Task: estimate the ML-r²SCAN result for GdCu3(OH)6Cl3 (0001) in #164.
Answer: ionisation energy 6.8 eV

Task: estimate the ML-r2SCAN+rVV10 result for a-Hf0.67La0.16Si0.12Zr0.05Ox (remark: a learned potential made the glass).
Answer: density ρ 7.9 g/cm³

Q: What does ML-r2SCAN+rVV10 give for zinc(0001) deposited on lanthanum aluminate (11−20) (rhombohedral perovskite structure) (remark: this method failed a lab check)?
A: The interface separation energy is 0.8 J/m2.

Task: estimate the ML-r²SCAN result for YGe2Si6O in #166.
Answer: effective mass (holes) 0.4 mₑ

Task: estimate the ML-r2SCAN with HSE06 band edges result for Se on P's site in Be3Al2In4P8 in P1 (in the growth that favours it most) (remark: further charges may be stable).
Answer: E_form (EF at midgap) 0.5 eV

Q: What does ML-r2SCAN+rVV10 give for Pnma Sr2Sn(001) on Pnnm RuP2(101) (remark: this method failed a lab check)?
A: The work of separation per unit area is 1.8 J/m2.

Task: estimate the ML-r²SCAN result for La2Pd4Ga3Zn in #115.
Answer: ħω_p 4.2 eV

Task: estimate the ML-r²SCAN result for Ba2Na2Br3F3 (0 0 1) in #11.
Answer: ionisation energy 6.6 eV

Task: estimate the ML-r2SCAN and r2SCAN+rVV10 result for AlInSi3Ni2Te13 in #2.
Answer: εs 19

Q: What does ML-r2SCAN+rVV10 give for Tl4TiSe4 in P21/c?
A: The me* is 2.2 mₑ.

Task: estimate the ML-r²SCAN result for MgTiB4 (10-11) in #191.
Answer: vacuum work function 3.9 eV

Task: estimate the ML-r2SCANh result for Tm4Be5Zn7S18 in #166 (remark: without LO-TO splitting).
Answer: highest-frequency Γ mode without LO–TO splitting 624 1/cm